non-crystalline Al-Zr-O-N (cation ratio Al:Zr = 67:33, N/(N+O) = 0.5) by ML-r²SCAN+rVV10 (remark: a learned potential made the glass) -> Young's modulus E 168 GPa
Pt2Ge in contact with AlN(0001) by ML-r2SCAN -> interface energy E_int 1.6 J m-2
non-crystalline Sn–Ge–Se (27 at.% Sn, 13 at.% Ge and 60 at.% Se) by ML-r²SCAN with HSE06's shift (remark: a learned potential made the glass; this method failed a lab check) -> estimated optical band gap E_g from the Tauc plot 1.2 eV
Pd2CoAl2Si (No. 63), (301) surface by ML-r2SCAN -> work function φ 4.7 eV
MnCuZr (No. 216) by ML-PBEsol -> bulk resistivity at room temperature 70 μΩ-cm
HfMgZrAlMo2 (No. 143) by ML-r2SCAN -> E_form -0.1 eV per atom
BrPt(SO4)2 (C2/m) by ML-r2SCAN -> CBM effective mass 3 mₑ
TiRhLa (No. 189) by ML-r2SCAN -> free-carrier plasma frequency 2.6 eV
ThTa3Mn4 (No. 58) by ML-r2SCAN -> estimated E_g 0.0 eV
monolayer TiS3 on ZrSiTe by ML-r²SCAN+rVV10 with HSE06 band edges (remark: this method failed a lab check) -> n-type Schottky barrier height 0.4 eV
GaRhO3 (No. 62), V_O center by ML-r²SCAN with HSE06 band edges (remark: further charges may be stable) -> (0/-) charge transition level above the VBM 2.0 eV
ZrO2 with a crystalline VAlC2 metal gate by ML-r2SCAN (remark: a learned potential made the glass; this method failed a lab check) -> eWF 3.7 eV